Calculated results with some random noise added

crystal & space group & case & method & remark & result \\
\hline
quartz-type GeO2 & - & H_i interstitial & approximate HSE06 & the host may rearrange around H_i(-1) & transition level below conduction band (+1/-1) 0.38 eV \\
HfZrO4 & Pc & N at an O site paired with W on the Hf site, an ordered alloy & approximate HSE06 & a level of N_O–W_Hf may be missing & transition level below conduction band (-1/-3) 1.12 eV \\
CaF2 & Fm-3m & vacancy on the F site beside a vacancy on the Ca site & approximate HSE06 & the host may rearrange around v_Ca–v_F(+2); a lower state of v_Ca–v_F(+2) may be missing; the host may rearrange around v_Ca–v_F(+1) & charge transition level (+2/+1) below the conduction band minimum 9.41 eV \\
h-BN & P63/mmc & 1NN complex of the Be_B substitutional defect with a single B atom replacing N & approximate HSE06 & B_N–Be_B(+1) may not be converged & CBM-referenced depth of ε(+1/0) 3.63 eV \\
zircon-type HfSiO4 & - & N on O's site next to Si on Hf's site & approximate HSE06 & - & energy of the +3/+1 transition below the conduction band bottom 5.37 eV \\
monoclinic HfO2 & - & N on O's site next to interstitial Cu & approximate HSE06 & - & distance of the +4/+2 level below the conduction band 4.93 eV \\
β-Ga2O3 & - & Ca on Ga's site next to Mg on Ga's site & approximate HSE06 & - & energy of the -1/-2 transition below the conduction band bottom 3.27 eV \\
alpha-Al2O3 & - & single H interstitial paired with Mg at a site normally held by Al at nearest-neighbour distance & approximate HSE06 & - & CBM-referenced depth of ε(+2/0) 8.29 eV \\
bixbyite In2O3 & - & O_i-O_i complex & approximate HSE06 & - & ε(+2/+1) measured down from the conduction band edge 1.98 eV \\
w-AlN & - & Ca atom occupying an Al site paired with a Zr_Al substitution & approximate HSE06 & at or just beyond a band edge in HSE06 & transition level below conduction band (-1/-2) 0.2 eV \\